Surrogate-model predictions.

P-3m1 SrZn2As2(0001) on R-3 MgPdF6(0001) | ML-r2SCAN+rVV10 (remark: this method failed a lab check) | work of separation: 1.7 J m⁻²
F-43m ScNiSb(110) on R-3m GeSb2Te4(0001) | ML-r2SCAN+rVV10 (remark: this method failed a lab check) | work of separation: 1.0 J m⁻²
Nd(0001) on PtO2(010) | ML-r2SCAN+rVV10 (remark: this method failed a lab check) | work of separation: 6.4 J m⁻²
Mo2B(001) on GaAsO4(0001) | ML-r2SCAN+rVV10 (remark: this method failed a lab check) | work of separation: 2.8 J m⁻²
BaF2(110) on FeS2(100) | ML-r2SCAN+rVV10 (remark: this method failed a lab check) | work of separation: 0.4 J m⁻²
InAs(111)A on AgAlSe2(101) | ML-r2SCAN+rVV10 (remark: this method failed a lab check) | work of separation: 0.8 J m⁻²
PtSe2(0001) on CoGe2(201) | ML-r2SCAN+rVV10 (remark: this method failed a lab check) | work of separation: 0.8 J m⁻²
Hf(0001) on Pt2Ge(10-10) | ML-r2SCAN+rVV10 (remark: this method failed a lab check) | work of separation: 4.9 J m⁻²